Surrogate-model predictions

formula, method, remark, interfacial work of separation [J/m²]
monoclinic CuAl(11-2) with a hexagonal NdGa2(10-12) overlayer, ML-predicted r2SCAN+rVV10, -, 2.5
hexagonal Co(10-10) with a CsCl-type TiRe(110) overlayer, ML-predicted r2SCAN+rVV10, -, 4.8
P-3m1 Sb2Te(0001) on P63/mmc Ti3Al(0001), ML-predicted r2SCAN+rVV10, -, 1.8
mullite-type Bi2Al4O9(100) with a face-centered cubic Pt(100) overlayer, ML-predicted r2SCAN+rVV10, this method failed a lab check: work of separation, 0.7
hexagonal Co(0001) with a hexagonal Sr(0001) overlayer, ML-predicted r2SCAN+rVV10, -, 2.2
Pbcn MgNb2O6(100) on F-43m BN(110), ML-predicted r2SCAN+rVV10, -, 0.6
CaF2-type NiSi2(111) with a tetragonal Sn(110) overlayer, ML-predicted r2SCAN+rVV10, -, 1.5
tetragonal Hf2Ge(112) with a tetragonal TiH2(101) overlayer, ML-predicted r2SCAN+rVV10, -, 2.5
W(110) on top of Ta-terminated Ta2N(10−11), ML-predicted r2SCAN+rVV10, "this method has passed no lab check, and failed one on pairs that react", 5.1
Sr(001) on top of TaN-terminated tungsten carbide-type TaN(10−11), ML-predicted r2SCAN+rVV10, "this method has passed no lab check, and failed one on pairs that react", 2
Fm-3m ThP(100) on R-3m SrCN2(01-12), ML-predicted r2SCAN+rVV10, this method failed a lab check: work of separation, 1.1
rhombohedral RhF3(01-12) with an orthorhombic MgSiN2(010) overlayer, ML-predicted r2SCAN+rVV10, -, 2.7
Pm-3m TbHg(100) on P4/nmm BaZrN2(001), ML-predicted r2SCAN+rVV10, this method failed a lab check: work of separation, 1.4
P63/mmc Ru(10-10) on Pm-3m TlBr(110), ML-predicted r2SCAN+rVV10, this method failed a lab check: work of separation, 1.3
tetragonal BaSe3(100) with a cubic BaZrO3(100) overlayer, ML-predicted r2SCAN+rVV10, -, 0.5
tetragonal In2S3(001) with a CsCl-type TbMg(110) overlayer, ML-predicted r2SCAN+rVV10, this method failed a lab check: work of separation, 2.2
Cu(111) on top of TiSi(110), ML-predicted r2SCAN+rVV10, "this method has passed no lab check, and failed one on pairs that react", 2.7
tetragonal ZrSiS(001) with an AlB2-type YbSi2(11-20) overlayer, ML-predicted r2SCAN+rVV10, -, 0.8
rhombohedral double perovskite Ba2BiSbO6(11-20) with a γ-Ni(111) overlayer, ML-predicted r2SCAN+rVV10, this method failed a lab check: work of separation, 1.7
orthorhombic KO(110) with a cubic YPt3(110) overlayer, ML-predicted r2SCAN+rVV10, this method failed a lab check: work of separation, 1.2
bixbyite-type Pr2O3(110) with a body-centered cubic Mo(100) overlayer, ML-predicted r2SCAN+rVV10, this method failed a lab check: work of separation, 1.9
M-GdNbO4(110) with a tetragonal WSi2(001) overlayer, ML-predicted r2SCAN+rVV10, this method failed a lab check: work of separation, 1.5
cubic Y2Ti2O7(100) with a tetragonal CoPt(001) overlayer, ML-predicted r2SCAN+rVV10, this method failed a lab check: work of separation, 1.6
trigonal Sb2Te(0001) with a hexagonal Re(0001) overlayer, ML-predicted r2SCAN+rVV10, -, 1.9
cubic V3Ge(100) with a cubic ErSb(100) overlayer, ML-predicted r2SCAN+rVV10, -, 2.1
Pnma SrNbO3(010) on Pa-3 CuS2(110), ML-predicted r2SCAN+rVV10, -, 1.9
Ia-3 La2O3(110) on P-4m2 AlInP2(100) [zincblende (110)], ML-predicted r2SCAN+rVV10, -, 2
Cmcm ScSi(010) on Fm-3m Au(110), ML-predicted r2SCAN+rVV10, -, 3.1
hexagonal WSe2(0001) with a rhombohedral Bi2Te3(0001) overlayer, ML-predicted r2SCAN+rVV10, -, 0.3
hexagonal WC(11-20) with an A15 Nb3Au(110) overlayer, ML-predicted r2SCAN+rVV10, -, 5.2
tetragonal AgInSe2(110) with a PuBr3-type DyCl3(010) overlayer, ML-predicted r2SCAN+rVV10, -, 0.2
Sr(001) on top of ZrN(001), ML-predicted r2SCAN+rVV10, "this method has passed no lab check, and failed one on pairs that react", 0.9